Output of a DFT surrogate for known or invented materials (not first-principles results):

Calculations on amorphous Hf–N (62 at.% Hf and 38 at.% N, ρ = 2.637 g/cm³) with ML-r2SCAN+rVV10 (remark: a learned potential made the glass) yield a formation energy of -1.21 eV/atom.
Calculations on rhombohedral Cl2La2Sb [R-3m, no. 166] with ML-r2SCAN+rVV10 yield a shear modulus of 13.5 GPa.
With ML-HSE06, we obtain for trigonal EuO6PtSb [P-31c, no. 163] an estimated band gap of 2.36 eV.
With ML-r2SCAN, we obtain for orthorhombic CoCr2SSe3 [Cmmm, no. 65] a shear modulus of 46.3 GPa.
With ML-HSE06 + spin-orbit coupling, we obtain for the Al0.0625Ga0.9375P0.625Sb0.375/GaAs1−xPx (x = 0.4375) heterojunction, coherently strained to (110)-oriented GaAs (remark: this method failed a lab check) an electron barrier from the first layer into the second of -0.11 eV.
Calculations on PdTe2(0001) (P-3m1)/Ba2TiO4(10-1) (P2_1/c) with ML-r2SCAN+rVV10 with HSE06 band edges (remark: this method failed a lab check) yield an electron barrier of 3.38 eV.
Calculations on the Na3Sb(0001) (P6_3/mmc)/RbI(110) (Fm-3m) heterojunction with ML-r2SCAN+rVV10 with HSE06 band edges yield a valence offset (film less substrate) of 3.02 eV.
Calculations on CdS(0001) covered by Zr3Ir with ML-r2SCAN yield an interface energy of -1.34 J/m².
With ML-r2SCAN on a learned potential's paths, we obtain for vacancy-mediated copper self-diffusion in orthorhombic Cu3Ni13 [Amm2, no. 38] (path: the easiest) a migration barrier of 0.96 eV.
Calculations on a crystalline Zr3ScC4 electrode on ZrO2 with ML-r2SCAN (remark: a learned potential made the glass; this method failed a lab check) yield an effective work function of 3.63 eV.
Calculations on an orthorhombic strontium selenogallate(011) slab [Cccm, no. 66] (from the bulk band edges) with ML-HSE06 yield an ionization energy of 6.56 eV.
Calculations on the (001) surface of ZnNi3B4 [P21/m] with ML-r2SCAN yield a work function of 4.48 eV.